According to ML-r2SCAN shifted to the HSE06 gap, AgAuO2 [No. 14] has an α_dir(589 nm) of 0.5 per μm.

According to ML-r²SCAN, Y2ScInTe6 [R3] has a hole effective mass along c of 0.56 m_e.